# Learned estimates of DFT results for real and hypothetical materials

ML-r²SCAN run on Gd3Ru6Al2 (Im-3m, cubic), (110) face finished: specific surface energy = 1.75 J m⁻²
ML-r²SCAN run on CaLa2Zn2 (P4/mbm, tetragonal), (210) face finished: specific surface energy = 0.87 J m⁻²
ML-r²SCAN run on CeNiAt (P-6m2, hexagonal), (10-10) face finished: specific surface energy = 0.42 J m⁻²
ML-r²SCAN+rVV10 run on CdWSe4 (Pnma), (001) surface finished: specific surface energy = 0.17 J m⁻²